{"compound": "La₁₂RuGe₈Si₃(120) surface", "space_group": "Amm2, orthorhombic", "method": "ML-DFT-r2SCAN", "energy of hydrogen adsorption with the regularized-restored SCAN (r²SCAN) functional [eV]": -0.9}
{"compound": "Y₃Co₁₂Sn(001) surface", "space_group": "P4/mmm, tetragonal", "method": "ML-DFT-r2SCAN", "CO adsorption energy using the regularized-restored SCAN (r²SCAN) functional [eV]": -2.2}
{"compound": "YCo₃GeB(0001) surface", "space_group": "P6/mmm, hexagonal", "method": "ML-DFT-r2SCAN", "CO adsorption energy using the regularized-restored SCAN (r²SCAN) functional [eV]": -2.4}
{"compound": "Cs₂SiSb₂(130) surface", "space_group": "Ibam, orthorhombic", "method": "ML-RPBE", "RPBE-calculated adsorption energy E_ads for CO [eV]": -0.1}
{"compound": "MgPd14Ir", "space_group": "P4/mmm", "system": "(101) surface", "method": "ML-BEEF-vdW, on RPBE's structures", "E_ads(Cl) from BEEF-vdW [eV]": -1.1}
{"compound": "HfTaC₂(10-14) surface", "space_group": "R-3m, rhombohedral", "method": "an ML model of the study of adsorption in HSE06+D4 (starting from r2SCAN's structures)", "energy change on hydrogen adsorption using the HSE06 hybrid functional with Grimme's D4 dispersion [eV]": 0.0}
{"compound": "V4O5", "space_group": "I4/m", "system": "(001) surface", "method": "ML-RPBE", "E_ads(Cl) from RPBE [eV]": -1.5}
{"compound": "CoIr₅Al₆(010) surface", "space_group": "Cmmm, orthorhombic", "method": "ML-DFT-r2SCAN", "NH₃ adsorption energy using the regularized-restored SCAN (r²SCAN) functional [eV]": -1.1}
{"compound": "CaTm₂S₄(001) surface", "space_group": "Pnma, orthorhombic", "method": "an ML model of the study of adsorption in HSE06+D4 (starting from r2SCAN's structures)", "energy change on hydrogen adsorption using the HSE06 hybrid functional with Grimme's D4 dispersion [eV]": 1.0}
{"compound": "Ni6Rh2Pt", "space_group": "C2/m", "system": "(100) surface", "method": "ML-DFT-r2SCAN", "energy of sulfur adsorption with the regularized-restored SCAN (r²SCAN) functional [eV]": -2.2}
{"compound": "Ir₅C(131) surface", "space_group": "Cmmm, orthorhombic", "method": "ML-RPBE", "RPBE-calculated adsorption energy E_ads for OH [eV]": 0.4}
{"compound": "ZrPdGe2", "space_group": "Pmmn", "system": "(001) surface", "method": "ML-DFT-r2SCAN", "NH₃ adsorption energy using the regularized-restored SCAN (r²SCAN) functional [eV]": -0.8}
{"compound": "ordered Zn₀.₇₅Hg₀.₂₅Te(102) surface", "space_group": "I-42m, tetragonal", "method": "an ML model of the study of adsorption in HSE06 (starting from r2SCAN's structures)", "OH adsorption energy (HSE06) [eV]": 1.2}
{"compound": "Fe5Co9MnSi5", "space_group": "Pmn21", "system": "(010) surface", "method": "ML-RPBE", "E_ads(O) from RPBE [eV]": -0.2}
{"compound": "Y2WO6", "space_group": "C2/c", "system": "(42-1) surface", "method": "an ML model of the study of adsorption in HSE06+D4 (starting from r2SCAN's structures)", "energy change on hydrogen adsorption using the HSE06 hybrid functional with Grimme's D4 dispersion [eV]": -0.1}
{"compound": "Ba₂PdPt₃Bi₄(001) surface", "space_group": "P-4m2, tetragonal", "method": "an ML model of the study of adsorption in HSE06 (starting from r2SCAN's structures)", "DFT-HSE06 adsorption energy of atomic hydrogen [eV]": -0.2}